Estimates for ideal, clean interfaces

1. Ga(010) in contact with TiC(001): surrogate r2SCAN+rVV10 (remark: this method has passed no lab check, and failed one on pairs that react) separation work 1.84 J/m²
2. Fm-3m Pt(100) on Pnma HfSi(001): surrogate r2SCAN+rVV10 ideal work of separation (W_sep) 4.92 J/m²
3. Zr(0001) in contact with Sr-terminated SrMoO3(001): surrogate r2SCAN+rVV10 (remark: this method has passed no lab check, and failed one on pairs that react) separation work 1.94 J/m²
4. AlInP2(001) [zincblende (100)]/SrTiO3(100) junction: surrogate r2SCAN+rVV10 ideal work of separation (W_sep) 1.22 J/m²
5. Y(0001) in contact with B-terminated YB2(0001): surrogate r2SCAN+rVV10 (remark: this method has passed no lab check, and failed one on pairs that react) separation work 5.33 J/m²
6. Ni2Si(100)/CaAg(111) junction: surrogate r2SCAN+rVV10 ideal work of separation (W_sep) 2.5 J/m²
7. Ti(0001) on V2O5(001) (shcherbinaite structure): surrogate r2SCAN+rVV10 (remark: this method failed a lab check: a work of adhesion's change between two substrates) separation work 4.78 J/m²
8. Ni(111) in contact with PtSi(210): surrogate r2SCAN+rVV10 (remark: this method has passed no lab check, and failed one on pairs that react) separation work 3.04 J/m²